Machine-learning estimates, not calculations

According to surrogate DFT (r2SCAN), Zr$_\text{i}$ migration in 4H-SiC (doubly positive) has a migration barrier of 2.11 eV.

At the estimated DFT (r2SCAN) level, Te$_\text{i}$ migration in tetragonal SrTiO$_3$ (doubly positive) shows a migration barrier of 1.41 eV.

At the ML-predicted hybrid DFT (HSE06) level, N on Si's site next to interstitial Si in diamond cubic Si (Fd-3m) shows a pair binding energy for N$_\text{Si}^{×}$ + Si$_\text{i}^{•}$ -> (N$_\text{Si}$–Si$_\text{i}$)$^{•}$ (positive = bound) of 3.59 eV.

According to estimated DFT (r2SCAN), Pt$_\text{i}$ migration in bixbyite Sc$_2$O$_3$ (net charge +4) has a migration barrier of 2.27 eV.

At the ML-hybrid DFT (HSE06) level, interstitial vanadium diffusion in monoclinic HfO$_2$ (doubly positive) shows a migration barrier of 2.96 eV.

According to surrogate hybrid DFT (HSE06), an iron interstitial complexed with a lutetium substitutional on zirconium in monoclinic ZrO$_2$ (remark: shallow levels aren't counted) has a (−/2−) charge transition level above the VBM of 5.17 eV.

According to surrogate hybrid DFT (HSE06), Ge on Zn's site next to Sn on Zn's site in wurtzite ZnO (P63mc) (remark: shallow levels aren't counted) has a (2+/+) charge transition level below the CBM of 0.08 eV.

At the ML-estimated hybrid DFT (HSE06) level, a hydrogen interstitial complexed with a lithium substitutional on aluminum in sapphire (Al$_2$O$_3$) shows a pair binding energy for Li$_\text{Al}$′′ + H$_\text{i}$′ -> (Li$_\text{Al}$–H$_\text{i}$)′′′ (positive = bound) of -0.65 eV.

According to estimated hybrid DFT (HSE06), the arsenic–vacancy pair moving on the oxygen sublattice in rhombohedral LiTaO$_3$ (triply positive) has a migration barrier of 2.3 eV.

According to surrogate hybrid DFT (HSE06), Sc on Ga's site next to Ti on Ga's site in wurtzite GaN (P63mc) (remark: shallow levels aren't counted) has a (+/0) charge transition level above the VBM of 2.85 eV.

At the ML-predicted hybrid DFT (HSE06) level, a palladium substitutional on germanium complexed with a gallium substitutional on germanium in zinc-blende SiGe (ordered alloy structure) shows a pair binding energy for Ga$_\text{Ge}$′ + Pd$_\text{Ge}^{•}$ -> (Ga$_\text{Ge}$–Pd$_\text{Ge}$)$^{×}$ (positive = bound) of 0.37 eV.

According to surrogate DFT (r2SCAN), Mo$_\text{i}$ migration in zinc-blende ZnSe (triply positive) has a migration barrier of 1.36 eV.

According to ML-predicted hybrid DFT (HSE06), an iron substitutional on zirconium complexed with an aluminum substitutional on zirconium in monoclinic HfZrO$_4$ (#7) (ordered alloy structure) has a pair binding energy for Fermi level at the host's own trapped hole's level (positive = bound) of 0.37 eV.

According to ML-hybrid DFT (HSE06), a nitrogen interstitial complexed with a substitutional gallium impurity in cubic C (#227) has a pair binding energy for E$_F$ at the VBM (positive = bound) of 2.02 eV.

According to ML-hybrid DFT (HSE06), a titanium substitutional on aluminum complexed with a rhenium substitutional on aluminum in zinc-blende AlAs has a pair binding energy for Re$_\text{Al}^{×}$ + Ti$_\text{Al}^{•}$ -> (Re$_\text{Al}$–Ti$_\text{Al}$)$^{•}$ (positive = bound) of 0.23 eV.

At the ML-estimated hybrid DFT (HSE06) level, a silicon substitutional on nitrogen complexed with a scandium substitutional on aluminum in wurtzite AlN shows a pair binding energy for E$_F$ at the CBM (positive = bound) of 0.04 eV.

At the ML-hybrid DFT (HSE06) level, N on S's site next to Sc on W's site in 2H-WS2 (P63/mmc) shows a pair binding energy for N$_\text{S}$′ + Sc$_\text{W}$′′ -> (N$_\text{S}$–Sc$_\text{W}$)′′′ (positive = bound) of -0.83 eV.

At the ML-predicted hybrid DFT (HSE06) level, a nitrogen interstitial complexed with a magnesium substitutional on hafnium in zircon-type HfSiO$_4$ (remark: shallow levels aren't counted) shows a (2−/3−) charge transition level above the VBM of 4.36 eV.

At the estimated hybrid DFT (HSE06) level, Te on Ge's site next to interstitial F in diamond-cubic Ge (Fd-3m) shows a pair binding energy for neutral defects (positive = bound) of 1.54 eV.

According to surrogate DFT (r2SCAN), Au$_\text{i}$ migration in zinc-blende InP (singly negative) has a migration barrier of 0.75 eV.

At the ML-estimated DFT (r2SCAN) level, the phosphorus–vacancy pair moving on the magnesium sublattice in rock-salt MgO (singly positive) shows a migration barrier of 3.36 eV.

According to ML-predicted hybrid DFT (HSE06), a carbon interstitial complexed with an yttrium substitutional on silicon in beta-Si$_3$N$_4$ has a pair binding energy for E$_F$ at the CBM (positive = bound) of -0.43 eV.

According to surrogate hybrid DFT (HSE06), a germanium substitutional on titanium complexed with an iron substitutional on titanium in rutile TiO$_2$ (#136) has a pair binding energy for Fe$_\text{Ti}^{•}$ + Ge$_\text{Ti}^{×}$ -> (Fe$_\text{Ti}$–Ge$_\text{Ti}$)$^{•}$ (positive = bound) of 0.03 eV.

At the ML-estimated DFT (r2SCAN) level, the arsenic–vacancy pair moving on the titanium sublattice in hcp Ti shows a migration barrier of 1 eV.

According to surrogate DFT (r2SCAN), He migration by the interstitial mechanism in Ga2O3 (C2/m) (β-phase, charge 0) has a migration barrier of 0.38 eV.

At the ML-predicted hybrid DFT (HSE06) level, a native indium interstitial complexed with a calcium substitutional on zinc in monoclinic InGaZnO$_4$ (#10) (ordered alloy structure) shows a pair binding energy for Ca$_\text{Zn}^{×}$ + In$_\text{i}^{•••}$ -> (Ca$_\text{Zn}$–In$_\text{i}$)$^{•••}$ (positive = bound) of 0.49 eV.

According to surrogate hybrid DFT (HSE06), a beryllium interstitial complexed with a potassium substitutional on tin in tetragonal SnO has a pair binding energy for K$_\text{Sn}$′ + Be$_\text{i}^{••}$ -> (K$_\text{Sn}$–Be$_\text{i}$)$^{•}$ (positive = bound) of 0.75 eV.

According to ML-predicted hybrid DFT (HSE06), a vacancy of O next to interstitial Cr in ceria (CeO2) (Fm-3m) (remark: shallow levels aren't counted) has a (+/0) charge transition level above the VBM of 3.14 eV.

At the ML-hybrid DFT (HSE06) level, Ag on Si's site next to Fe on Si's site in alpha-quartz SiO2 (P3221) shows a pair binding energy for Ag$_\text{Si}^{×}$ + Fe$_\text{Si}^{×}$ -> (Ag$_\text{Si}$–Fe$_\text{Si}$)$^{×}$ (positive = bound) of 1.22 eV.

At the estimated hybrid DFT (HSE06) level, Ta$_\text{i}$ migration in zinc-blende ZnTe (net charge 0) shows a migration barrier of 1.4 eV.

At the surrogate DFT (r2SCAN) level, Ga$_\text{i}$ migration in rhombohedral LaAlO$_3$ (singly positive) shows a migration barrier of 1.3 eV.

At the ML-hybrid DFT (HSE06) level, a fluorine interstitial complexed with a barium substitutional on gallium in CuAu-I ordered InGaAs$_2$ (#115) (ordered alloy structure) (remark: shallow levels aren't counted) shows a (0/−) charge transition level above the VBM of 0.53 eV.